Estimated by a model fitted to DFT

Within ML-estimated HSE06, O on Si's site next to Ti on Si's site in 4H-SiC (remark: shallow levels aren't counted) is found to have a transition level for 0/-1 relative to the VBM of 2.72 eV.
Within ML-estimated HSE06, the B_Hf-V_Hf complex in monoclinic HfO2 is found to have a binding energy (attraction positive) for B_Hf(-1) + v_Hf(-4) → B_Hf–v_Hf(-5) of 0.41 eV.
A complex of a C_Al substitution and a Fe_Al substitution in α-Al2O3 was studied in ML-HSE06, where its fixed-charge binding energy (q = -4) equals 0.53 eV.